{"compound": "Ba3SeSCl2", "space_group": "No. 56", "method": "ML-r2SCAN+rVV10 shifted to the HSE06 gap", "estimated E_onset − Eg [eV]": 0.242}